ML-r2SCAN gives Al$_{3}$Au$_{4}$Ba (P4/mmm) an interband part of Im ε(ω) at a photon energy of 0.75 eV of 49.4. ML-r2SCAN gives TePd$_{4}$SbAs$_{2}$ (P4/mmm) an interband part of Im ε(ω) at a photon energy of 1 eV of 39.4. ML-r2SCAN gives LuTcGe (I4mm) a crystallographic density D$_{x}$ of 10.6 g/cc. ML-r2SCAN shifted to the HSE06 gap predicts that V$_{18}$HfCa$_{3}$Si$_{3}$O$_{50}$ (Pc) has a coefficient of direct absorption for 589 nm light of 0.1 per μm. ML-r2SCAN predicts that La4ScNi (P4/mmm) has a universal anisotropy index (5G_V/G$_{R}$ + K$_{V}$/K$_{R}$ − 6) of 0.71. ML-r2SCAN predicts that CaScGe4N7 (Pbca) has a binding energy of the hole polaron of 188 meV. ML-HSE06 gives C$_{8}$H$_{6}$N$_{6}$O$_{5}$ (P$\bar{1}$) a reflectivity below the band gap of 0.072. ML-r2SCAN predicts that Ti2Mg9Zr (Pmn21) has a Re(ε) at 633 nm of -7.0. ML-r2SCAN with HSE06 band edges predicts that the TiIr$_{3}$/AlN(0001) interface (remark: this method failed a lab check) has a Schottky barrier Φ$_{p}$ of 2.38 eV. ML-r2SCAN predicts that In$_{5}$TiAu$_{6}$ (Cmmm) has a cohesive energy of the solid of 3.29 eV/atom. ML-r2SCAN predicts that Ac3LaV4O16 (P3121) has a ν of the strongest IR band of 746 1/cm. ML-r2SCAN+SOC gives Sn$_{3}$Ca$_{7}$LiH$_{3}$ (Pnma) a conduction-band spin-splitting coefficient α of 0.0000 eV Å. ML-r2SCAN gives an IrLa$_{6}$Se$_{12}$(0001) slab (R$\bar{3}$) an estimated energy gap at the surface of 0.20 eV. ML-r2SCAN predicts that Al$_{3}$Cu$_{2}$Co (P4/mmm) has an interband part of Im ε(ω) at a photon energy of 5 eV of 8.36. ML-HSE06 gives MnSnAs$_{2}$O$_{8}$ (P2$_{1}$/m) a total magnetic moment per atom of 0.000 μB/atom. ML-r2SCAN+SOC gives MoTlKO$_{3}$ (Cmcm) a r2SCAN band gap with spin-orbit coupling of 0.74 eV.